# Surrogate-model predictions

Crystal  Space group  Functional  K/G
Sc$_2$ZrPd$_4$Si$_4$ (scandium zirconium palladium silicide)  Immm, orthorhombic  ML-r2SCAN  1.85
Ni2RuPt3  Cmmm  ML-r2SCAN  2.22
Ag$_2$Co$_9$Cu$_3$N$_6$Pt$_{20}$  P1, triclinic  ML-r2SCAN  3.15
Sc-Ag-Au-Zn compound Sc$_4$AgAu$_2$Zn  R-3m, rhombohedral  ML-r2SCAN  2.52